Compound & Space group & System & Method & Remark & Transition level above valence band (0/-1) [eV] \\
\hline
monoclinic Ca4SrP8 & C2/m & C_P & ML-r²SCAN with HSE06 band edges & further charges may be stable & 0.70 \\
cubic indium nitride & - & Ni_In & ML-HSE06 & further charges may be stable & 0.51 \\
cubic Mg4P6ON12 & I-43m & N_Mg & ML-HSE06 & further charges may be stable & 2.34 \\
double perovskite RuLuBa2O6 & - & V_O & ML-DD-RSH-CAM & further charges may be stable & 2.99 \\
Cu3Ga3Te4Se2 & C2 & N on Te's site & ML-DD-RSH-CAM & further charges may be stable & 0.04 \\
trigonal AlInAg2O4 & P-3m1 & N_O & ML-HSE06 & further charges may be stable & 0.79 \\
orthorhombic rubidium triiodide (RbI3) & Pnma & O_I & ML-r²SCAN+rVV10 with HSE06 band edges & further charges may be stable & 1.13 \\
wurtzite-stannite HgCu2SiSe4 & - & Li_Hg & ML-r²SCAN with HSE06 band edges & further charges may be stable & 0.04 \\